# Approximate values from a learned model for known or invented materials (not first-principles results)

| Compound | Functional | Remark | Threshold shift [V] |
|---|---|---|---|
| amorphous SiO2/HfO2 gate stack with 50% C–50% Tm oxide dipole layer | ML-r2SCAN | a learned potential made the glass; this method failed a lab check; the HfO2 is largely crystalline | -0.335 |
| amorphous SiO2/HfO2 gate stack with 50% B–50% Ti oxide dipole layer | ML-r2SCAN | a learned potential made the glass; this method failed a lab check; the HfO2 is largely crystalline | -0.112 |
| amorphous SiO2–HfO2 dielectric stack whose germanium oxide interlayer contains 10.9×10¹⁴ cations per square centimetre | ML-r2SCAN | a learned potential made the glass; this method failed a lab check; the HfO2 is largely crystalline | -0.060 |
| amorphous SiO2/HfO2 gate stack with 50% Ta–50% Tl oxide dipole layer | ML-r2SCAN | a learned potential made the glass; this method failed a lab check; the HfO2 is largely crystalline | -0.667 |
| amorphous SiO2/HfO2 with an oxide layer of 75% Rb and 25% Ba | ML-r2SCAN | a learned potential made the glass; this method failed a lab check; the HfO2 is largely crystalline | -2.050 |
| amorphous SiO2/HfO2 gate stack with 75% Ra–25% Y oxide dipole layer | ML-r2SCAN | a learned potential made the glass; this method failed a lab check; the HfO2 is largely crystalline | -0.968 |
| amorphous SiO2/HfO2 with an oxide layer of 50% Sc and 50% Sn | ML-r2SCAN | a learned potential made the glass; this method failed a lab check; the HfO2 is largely crystalline | -0.100 |
| amorphous SiO2/HfO2 with an oxide layer of 75% Zr and 25% Sn | ML-r2SCAN | a learned potential made the glass; this method failed a lab check; the HfO2 is largely crystalline | -0.140 |
| amorphous SiO2/HfO2 gate stack with 75% Be–25% Pa oxide dipole layer | ML-r2SCAN | a learned potential made the glass; this method failed a lab check; the HfO2 is largely crystalline | 0.049 |
| amorphous SiO2–HfO2 dielectric stack whose polonium oxide interlayer contains 10.9×10¹⁴ cations per square centimetre | ML-r2SCAN | a learned potential made the glass; this method failed a lab check; the HfO2 is largely crystalline | -0.844 |
| amorphous SiO2/HfO2 with an oxide layer of 75% Ga and 25% Ho | ML-r2SCAN | a learned potential made the glass; this method failed a lab check; the HfO2 is largely crystalline | -0.020 |
| amorphous SiO2/HfO2 gate stack with 50% Eu–50% P oxide dipole layer | ML-r2SCAN | a learned potential made the glass; this method failed a lab check; the HfO2 is largely crystalline | -0.412 |